Estimated by a model fitted to DFT

Calculations on ZrTe (11-20)/Ir (110) with estimated r2SCAN+rVV10 yield a work of separation W_sep of 3.88 J/m^2. Calculations on Tl2PtCl6 (110)/CdTe (110) with estimated r2SCAN+rVV10 yield a work of separation W_sep of 0.28 J/m^2. Calculations on TiW (100) [bcc (100)]/RbLuO2 (0001) with estimated r2SCAN+rVV10 (remark: this method failed a lab check: work of separation) yield a work of separation W_sep of 0.37 J/m^2. Calculations on Fm-3m TiN(100) on Pm-3m TiRe(111) with estimated r2SCAN+rVV10 yield a work of separation W_sep of 3.51 J/m^2. Calculations on PmPo (100)/FePt (100) with estimated r2SCAN+rVV10 yield a work of separation W_sep of 2.66 J/m^2. Calculations on YNi2 (111)/AlSb (111)B with estimated r2SCAN+rVV10 (remark: this method failed a lab check: work of separation) yield a work of separation W_sep of 3.08 J/m^2. Calculations on P63mc AlN(0001)A on Pn-3m Cu2O(111) with estimated r2SCAN+rVV10 yield a work of separation W_sep of 2.56 J/m^2. With estimated r2SCAN+rVV10, we obtain for Pm-3m NbIr3(100) on Pnma SrNbO3(101) a work of separation W_sep of 4.01 J/m^2. With estimated r2SCAN+rVV10, we obtain for VNi3 (001)/InNbO4 (11-1) (remark: this method failed a lab check: work of separation) a work of separation W_sep of 2.63 J/m^2. Calculations on Be (0001)/ZnCr2O4 (110) with estimated r2SCAN+rVV10 (remark: this method failed a lab check: work of separation) yield a work of separation W_sep of 1.98 J/m^2. Calculations on ErMg (110)/Zr3Si (100) with estimated r2SCAN+rVV10 yield a work of separation W_sep of 2.58 J/m^2. Calculations on I4/mmm SrGa4(112) on Fm-3m RbF(100) with estimated r2SCAN+rVV10 (remark: this method failed a lab check: work of separation) yield a work of separation W_sep of 0.42 J/m^2. Calculations on the interface between Zr (0001) and PtSi (011) with estimated r2SCAN+rVV10 (remark: this method has passed no lab check, and failed one on pairs that react) yield a work of separation W_sep of 4.07 J/m^2. With estimated r2SCAN+rVV10, we obtain for Pt2Si3 (0001)/Ca3SnO (110) (remark: this method failed a lab check: work of separation) a work of separation W_sep of 1.84 J/m^2. Calculations on the interface between V (110) and quartz-structured GeO2 (0001) with estimated r2SCAN+rVV10 (remark: this method failed a lab check: a work of adhesion's change between two substrates) yield a work of separation W_sep of 2.9 J/m^2. Calculations on VTc (110)/Zr3Ge (100) with estimated r2SCAN+rVV10 yield a work of separation W_sep of 3.88 J/m^2. Calculations on PaIr3 (110)/InGaO3 (11-20) with estimated r2SCAN+rVV10 (remark: this method failed a lab check: work of separation) yield a work of separation W_sep of 3.01 J/m^2. Calculations on MgS (100)/orthorhombic BaTiO3 (100) with estimated r2SCAN+rVV10 yield a work of separation W_sep of 0.64 J/m^2. With estimated r2SCAN+rVV10, we obtain for Nb3Pt (110)/TaN (10-10) (P-62m) a work of separation W_sep of 4.53 J/m^2. Calculations on the interface between Bi (0001) and YF3 (111) with estimated r2SCAN+rVV10 (remark: this method failed a lab check: a work of adhesion's change between two substrates) yield a work of separation W_sep of 0.28 J/m^2. With estimated r2SCAN+rVV10, we obtain for ZrRh3 (100)/LaZn (110) a work of separation W_sep of 3.94 J/m^2. Calculations on Cd(0001) on KBr(001) (rock salt structure) with estimated r2SCAN+rVV10 (remark: this method failed a lab check: a work of adhesion's change between two substrates) yield a work of separation W_sep of 0.3 J/m^2. Calculations on ZnCN2 (100)/BeO (10-10) with estimated r2SCAN+rVV10 yield a work of separation W_sep of 0.69 J/m^2. Calculations on Pb2ZrTiO6 (110) [perovskite (100)]/KTbS2 (10-14) with estimated r2SCAN+rVV10 yield a work of separation W_sep of 1.41 J/m^2.